Estimated by a model fitted to DFT

orthorhombic CaAg(010) with a tetragonal CoPt(101) overlayer by ML-predicted r2SCAN+rVV10 → interfacial work of separation 2.66 J/m^2
Al₃Sc(111) on a Zr-ended 211 MAX-type Zr₂SnC(0001) substrate by ML-predicted r2SCAN+rVV10 (remark: this method has passed no lab check, and failed one on pairs that react) → interfacial work of separation 3.26 J/m^2